Wherever a method is named below, the value is a machine-learned estimate of what it would give, not a calculation or measurement. Some random noise has been added.

Density functional theory with ML-predicted r2SCAN meta-GGA puts the work of separation for Al$_3$Sc (111) deposited over a sheet density of 4.0e14 S atoms per cm² on Ta$_2$C (01-11) (remark: not checked against measurements) at 0.9 J m⁻².
The predicted work of separation for a film of CuAu (101) on rock salt-structured TaN (110) with 6.1 atoms/nm² of H at the interface (remark: this method has passed no lab check, and failed one on pairs that react), using ML-predicted r2SCAN+rVV10, is 1.3 J m⁻².
The ML-predicted HSE06 hybrid DFT data give the binding energy (positive if they attract) (between neutral defects) for a bromine–titanium defect pair (Br(O)–Tiᵢ) in B4 zinc monoxide as -0.7 eV.
The ML-predicted HSE06 hybrid DFT result for the binding energy (positive if they attract) (between neutral defects) of Au_i-Pd_Ge in zinc-blende SiGe (chemically ordered alloy) is 1.97 eV.
The segregation energy (best interface site versus semiconductor bulk, negative values favour pile-up) for an interstitial Sc atom at the interface of Li on Si (100) (remark: an idealized interface), according to ML-predicted r2SCAN meta-GGA, is -1.05 eV.
The entry for the Ag-Li pair (Ag_i–Li_i) in zincblende AlAs (F-43m) records the ML-predicted HSE06 hybrid DFT association energy (positive = bound) for neutral pair from neutral constituents as about 0.85 eV.
Result for W (110) on SrO-terminated SrTiO$_3$ (001) with N impurities at 1.2e15 cm⁻² trapped beneath the film (remark: this method failed a lab check: a work of adhesion's change between two substrates), ML-predicted r2SCAN+rVV10 level, work of adhesion (energy per area to part the interface into relaxed surfaces, leaving the impurity where the energy is lower): about 1.7 J m⁻².
Going by ML-predicted HSE06 hybrid DFT, the binding energy (positive if they attract) (between neutral defects) for the Hf_Ge–Alᵢ complex in zinc-blende Si₀.₅Ge₀.₅ (F4̄3m, an ordered alloy) should be 3.2 eV.
When the dopant-decorated vacancy CIn3V in diamond cubic Si (Fd-3m) (remark: all defects neutral) is treated with ML-predicted HSE06 hybrid DFT, the overall binding energy is 4.91 eV.
The ML-predicted r2SCAN+rVV10 work of separation after relaxation for the Sb (0001)/La$_2$SiO$_5$ (100) stack with 11.4 atoms of F per square nanometre between the layers (remark: this method failed a lab check: a work of adhesion's change between two substrates) is 1.26 J m⁻².
With exchange and correlation described by ML-predicted HSE06 hybrid DFT, the Eb (energy cost of separating the pair) for neutral defects for the complex formed by Al-site Fe and an interstitial F atom in AlAs is 1.2 eV.
Our ML-predicted HSE06 hybrid DFT estimate of the association energy for neutral defects (positive if bound) for O on N's site next to interstitial Co in wurtzite GaN (P63mc) is 0.7 eV.
